Estimated by a model fitted to DFT

- NiF2 (110) [P4_2/mnm] covered by Ta5B6 (010) [Cmmm]: ML-predicted r2SCAN+rVV10 (remark: this method failed a lab check: work of separation) work of separation 1.42 J/m²
- P63/mmc TiSe(10-10) on P4/mmm CuAu(110): ML-predicted r2SCAN+rVV10 work of separation 1.4 J/m²
- Er (10-10) [P6_3/mmc] covered by TiIr3 (100) [Pm-3m]: ML-predicted r2SCAN+rVV10 work of separation 4.83 J/m²
- BaO (100) [Fm-3m] covered by NaInS2 (10-14) [R-3m]: ML-predicted r2SCAN+rVV10 work of separation 0.86 J/m²
- TiSi2 (111) [Fddd] covered by NbRu (101) [P4/mmm]: ML-predicted r2SCAN+rVV10 work of separation 4.02 J/m²
- Tl (0001) in contact with tetragonal zirconia-type HfO2 (001): ML-predicted r2SCAN+rVV10 (remark: this method failed a lab check: a work of adhesion's change between two substrates) work of separation 0.46 J/m²
- Rh(111) on Si-ended CoSi(111) (FeSi structure): ML-predicted r2SCAN+rVV10 (remark: this method has passed no lab check, and failed one on pairs that react) work of separation 4.32 J/m²
- La (111) in contact with YTaO4 (010): ML-predicted r2SCAN+rVV10 (remark: this method failed a lab check: a work of adhesion's change between two substrates) work of separation 1.22 J/m²
- Ca4Bi2O (001) [I4/mmm] covered by NbC (100) [Fm-3m]: ML-predicted r2SCAN+rVV10 (remark: this method failed a lab check: work of separation) work of separation 0.85 J/m²
- Sr3Ti2O7 (001) [I4/mmm] covered by GaP (100) [F-43m]: ML-predicted r2SCAN+rVV10 work of separation 1.19 J/m²
- Zr (10-10) [P6_3/mmc] covered by TaNi3 (001) [Pmmn]: ML-predicted r2SCAN+rVV10 work of separation 4.51 J/m²
- Ir (001) in contact with TaC (001): ML-predicted r2SCAN+rVV10 (remark: this method has passed no lab check, and failed one on pairs that react) work of separation 4.16 J/m²
- I4/mcm CuAl2(101) on Pm-3m TiRu(100): ML-predicted r2SCAN+rVV10 work of separation 4.75 J/m²
- MgMoN2 (0001) [P6_3/mmc] covered by BiO2 (100) [C2/c]: ML-predicted r2SCAN+rVV10 work of separation 3.63 J/m²
- Pm-3m LaSn3(111) on P63/mmc Mg(0001): ML-predicted r2SCAN+rVV10 work of separation 1.32 J/m²
- TlBiTe2 (10-14) [R-3m] covered by Sr2PdO3 (001) [Immm]: ML-predicted r2SCAN+rVV10 work of separation 0.51 J/m²